Estimates for ideal, clean interfaces

formula  functional  remark  result
Bi(0001)/Ti-terminated Ti₂SnC(0001)  estimated r2SCAN+rVV10  this method has passed no lab check, and failed one on pairs that react  work of separation (WoS) 1.83 J m-2
Bi₂O₃(101̄)/As₂Te₃(001) junction  estimated r2SCAN+rVV10  -  work of interfacial separation 0.28 J m-2
TiGe₂(111)/MnIr(112) junction  estimated r2SCAN+rVV10  -  work of interfacial separation 3.32 J m-2
MgGeN₂(100)/BiTaO₄(110) junction  estimated r2SCAN+rVV10  -  work of interfacial separation 1.75 J m-2
CuScS₂(112̄0)/Al₅C₃N(0001) junction  estimated r2SCAN+rVV10  -  work of interfacial separation 0.96 J m-2
Ce(001) on WSi2(110) (molybdenum disilicide structure)  estimated r2SCAN+rVV10  this method has passed no lab check, and failed one on pairs that react  work of separation (WoS) 3.08 J m-2
Pnma TiSi(110) on Pm-3m MgAg(110)  estimated r2SCAN+rVV10  -  work of interfacial separation 1.77 J m-2
CaMg₂Bi₂(101̄1)/CaMg₂Sb₂(101̄1) junction  estimated r2SCAN+rVV10  -  work of interfacial separation 1.05 J m-2
Cmcm Ta3N5(001) on P42/mnm ZnF2(101)  estimated r2SCAN+rVV10  -  work of interfacial separation 1.24 J m-2
DyH₂(111)/cubic GaN(111)A junction  estimated r2SCAN+rVV10  this method failed a lab check: work of separation  work of interfacial separation 2.47 J m-2
P-3m1 Sc2C(01-11) on Cmcm FeAl6(001)  estimated r2SCAN+rVV10  -  work of interfacial separation 2.48 J m-2
Fm-3m Ag(100) on I4/mmm In(110)  estimated r2SCAN+rVV10  -  work of interfacial separation 1.7 J m-2
NbRu(101)/ZrTe(101̄0) junction  estimated r2SCAN+rVV10  -  work of interfacial separation 1.98 J m-2
Mg(101̄0)/NdAlO₃(0001) junction  estimated r2SCAN+rVV10  this method failed a lab check: work of separation  work of interfacial separation 1.22 J m-2
TiSe(101̄0)/Pd₂B(010) junction  estimated r2SCAN+rVV10  -  work of interfacial separation 1.37 J m-2
Sn(100)/AuSn(101̄1) junction  estimated r2SCAN+rVV10  -  work of interfacial separation 1.27 J m-2
FeAl₃Si₂(001)/TiNiSn(100) junction  estimated r2SCAN+rVV10  this method failed a lab check: work of separation  work of interfacial separation 3.23 J m-2
RuAl(110)/Ag₂BaSnSe₄(001) junction  estimated r2SCAN+rVV10  this method failed a lab check: work of separation  work of interfacial separation 1.63 J m-2
Pm-3n V3Ge(100) on I4/mcm Mo5Si3(100)  estimated r2SCAN+rVV10  -  work of interfacial separation 4.58 J m-2
Ca(110)/NiGe(101) junction  estimated r2SCAN+rVV10  -  work of interfacial separation 2.43 J m-2
SiC(111)B [F4̄3m]/PrN(100) junction  estimated r2SCAN+rVV10  -  work of interfacial separation 2.37 J m-2
TmTl(111)/VRh₃(110) junction  estimated r2SCAN+rVV10  -  work of interfacial separation 4.01 J m-2
YCu₅(112̄1)/FeAl₃Si₂(110) junction  estimated r2SCAN+rVV10  -  work of interfacial separation 3.3 J m-2
Fmmm Cs2P3(001) on I-42m Ag2BaGeS4(001)  estimated r2SCAN+rVV10  -  work of interfacial separation 0.36 J m-2